A machine-learned model estimated all of the following values to approximate the stated functional; they are not calculations or measurements. Some random noise has been added.

The entry for a film of CuPd(110) on WO3(010) with sulfur at 0.72 monolayer coverage at the interface (remark: this method failed a lab check: a work of adhesion's change between two substrates) records the estimated r²SCAN+rVV10 impurity-modified work of separation as 0.31 J/m^2.
Based on estimated r²SCAN+rVV10, the relaxed film-substrate work of separation for the interface between Nb(110) and Ta-terminated tungsten carbide-type TaN(0001) containing 13.5 boron atoms per square nanometre (remark: this method has passed no lab check, and failed one on pairs that react) is estimated at 5.2 J/m^2.
According to estimated r²SCAN+rVV10, the interfacial work of separation (both surfaces relaxed, impurity retained by the one that binds it more strongly) for Ir(001) on corundum-type Ga2O3(11-20) with 1.2e15 atoms/cm² of boron between them (remark: this method failed a lab check: a work of adhesion's change between two substrates) equals 2.8 J/m^2.
In the case of Mo(110) on KCl(001) with a sheet density of 4.6e14 chlorine atoms per cm² trapped beneath the film (remark: this method failed a lab check: a work of adhesion's change between two substrates), the relaxed adhesion energy (work per area to split the interface, minimized over which surface keeps the impurity) from estimated r²SCAN+rVV10 is 0.4 J/m^2.
Estimated DFT (r2SCAN) puts the work of separation (relaxed separated slabs minus the joined interface, per unit area, with the impurity on its preferred side) for the CoAl(110)/WSi-terminated W5Si3(110) interface after the addition of 8.2e14 atoms/cm² of chlorine (remark: not checked against measurements) at about 0.1 J/m^2.
